{"formula": "Ti2CrRh6 intermetallic", "sg": "P6222, no. 180", "case": "(0001) surface plane", "xc": "ML-RPBE", "ΔE_N (RPBE) [eV]": -0.75}